InRuO3 (P-1) by ML-r²SCAN => formation energy -1.34 eV per atom
Si0.54La0.41Sc0.05O1.77 glass by ML-HSE06 (remark: a learned potential made the glass) => estimated gap with tail states 5.78 eV
InS2BrO8 (C2/m) by ML-r²SCAN => shear modulus 19.4 GPa
BiCoTeO6 (P-31c) by ML-r²SCAN => bulk modulus 158 GPa
Hf (P63/mmc), dilute Ir solute by ML-r²SCAN => heat of solution from its element -0.38 eV
FeP4 (P21/c), Si dopant on a P site, at the chemical potential limit most favorable to the defect by ML-r2SCAN with HSE06 band edges (remark: further charges may be stable) => formation energy with Fermi level in mid gap 0.69 eV
crystalline IrAg on amorphous HfO2 by ML-r²SCAN (remark: a learned potential made the glass; this method failed a lab check) => effective work function 4.68 eV
SrFeAsH (P4/nmm), (001) surface by ML-r²SCAN => surface energy 0.78 J/m²
TlAuBr2Cl2 (C2/c) by ML-HSE06 => estimated band gap 2.25 eV
Sr0.43Al0.41Hf0.16O1.365 glass by ML-r2SCAN with HSE06's shift (remark: a learned potential made the glass; this method failed a lab check) => estimated Tauc gap 5.29 eV
ScHf5Co6(011) slab (Immm) by ML-RPBE => adsorption energy of N by RPBE -1.96 eV
AuCu on GaN(10-10) by ML-r2SCAN with HSE06 band edges (remark: this method failed a lab check) => electron barrier 1.41 eV
AgGa3Si8 (Pm-3m) by ML-r2SCAN, quasi-harmonic to first order => mean linear thermal expansion at 300 K by r2SCAN 8.2 10⁻⁶/K
Ba3Al on amorphous Al2O3, with 2 interfacial O atoms per nm² by ML-r²SCAN (remark: a learned potential made the glass; this method failed a lab check) => effective work function 3.11 eV
YSc2InRu2Pd3 (Amm2) by ML-r²SCAN => formation energy -0.62 eV per atom
hexagonal WN(0001) on cubic TiC(100) by ML-r2SCAN+rVV10 (remark: this method failed a lab check) => work of separation 4.85 J/m²
amorphous BeO0.61N0.26 deposited on Si by ML-r2SCAN with hybrid band edges (remark: a learned potential made the glass; this method failed a lab check) => electron barrier 2.56 eV
W(110) on SrHfO3(001) (orthorhombic perovskite structure) by ML-r2SCAN+rVV10 with HSE06 band edges => electron barrier 1.54 eV
amorphous Al0.8Ho0.2O1.09N0.27 deposited on GaN by ML-r2SCAN with hybrid band edges (remark: a learned potential made the glass; this method failed a lab check; 4f levels left out) => electron barrier 1.91 eV
Pd3SmO4 (C2) by ML-HSE06 (remark: 4f levels left out) => estimated band gap 0.41 eV
Cmcm BaZnOS(110) on P21/c PrCuS2(110) by ML-r2SCAN+rVV10 with HSE06 band edges (remark: 4f levels left out) => valence offset (film less substrate) -0.60 eV
BeCd2ZnSe4 (I-4) by ML-r²SCAN => electronic permittivity by r2SCAN 6.33
Y0.5Bi0.5Ga0.25Lu0.75O3/BaTiO3 on LSAT(001) by an ML model of a dielectric-dependent hybrid+SOC (remark: this method failed a lab check) => hole barrier from the first layer into the second 1.08 eV
amorphous Ta0.5Lu0.5O1.71N0.19 deposited on 4H-SiC by ML-r2SCAN with hybrid band edges (remark: a learned potential made the glass; this method failed a lab check) => electron barrier 0.13 eV